# Values estimated by a neural network for possibly hypothetical materials (not calculations)

We ran ML-BEEF-vdW, on RPBE's structures on the (112) surface of Y3Au7Ga4 (C2/m) and found that its E_ads(H) from BEEF-vdW is -0.10 eV.
When SrNaAs (Fmm2) (at 300 K) is calculated with ML-r²SCAN, the lattice thermal conductivity κ_pure of isotopically pure material is 1.83 W/(m K).
We ran ML-r2SCAN+rVV10 on amorphous Bi2O3-Ta2O5 (molar ratio 62:38) (remark: a learned potential made the glass) and found that its elastic modulus (E) is 61 GPa.
When amorphous SiO2-MgO-Ta2O5 (molar ratio 66:30.9:3.1) is calculated with ML-r²SCAN (remark: a learned potential made the glass), the energy of formation is -2.91 eV/atom.